{"compound": "K2LiVO4", "space_group": "#12", "system": "at 300 K", "method": "ML-r2SCAN", "lattice thermal conductivity of a polycrystal with 100 nm grains [W m⁻¹ K⁻¹]": 1.03}
{"compound": "Hf2ScPtN", "space_group": "P4/mmm", "method": "ML-r2SCAN", "ρ × λ (best axis) [×10⁻¹⁶ Ω m²]": 15.5}
{"compound": "C9H11AlO2Se", "space_group": "P-1", "method": "ML-r2SCAN", "hole Fröhlich parameter αh": 3.7}
{"compound": "Sc2GaSi", "space_group": "#38", "method": "ML-r2SCAN", "density ρ [g cm⁻³]": 4.06}